Estimated by a model fitted to DFT

formula	space group	case	method	result
zinc-blende GaAs	F-43m	B on Ga's site next to interstitial F	ML-estimated HSE06	binding energy (positive if they attract) (between neutral defects) 0.25 eV
m-ZrO2	-	first-neighbour pair formed by a single N interstitial and the Cl_O substitutional defect	surrogate HSE06	binding energy (positive if they attract) (Cl_O(+2) + N_i(+3) → Cl_O–N_i(+5)) -0.27 eV
monoclinic HfO2	P21/c	P_Hf-N_i complex	estimated HSE06	binding energy (positive if they attract) (P_Hf(-1) + N_i(-3) → P_Hf–N_i(-4)) 0.73 eV
zinc-blende SiGe	F-43m	nearest-neighbor pair of a Ga atom occupying a Si site and C at a Si site, an ordered alloy	surrogate HSE06	binding energy (positive if they attract) (between neutral defects) 0.09 eV